{"formula": "Sc(0001) deposited on Pd2Si(11−21) (Fe2P type)", "xc": "ML-r2SCAN+rVV10", "remark": "this method failed a lab check", "interfacial work of separation [J m⁻²]": 3.70}
{"formula": "BeZr(BO3)2", "sg": "R-3", "xc": "ML-r2SCAN", "static dielectric constant": 14.0}
{"formula": "Pt12Co5Fe(110)", "sg": "No. 65", "xc": "ML-r2SCAN", "γ_surf [J m⁻²]": 2.13}
{"formula": "Ti0.8Al0.16B0.04 metallic glass", "xc": "ML-r2SCAN", "remark": "a learned potential made the glass", "ΔE_form [eV/atom]": -0.07}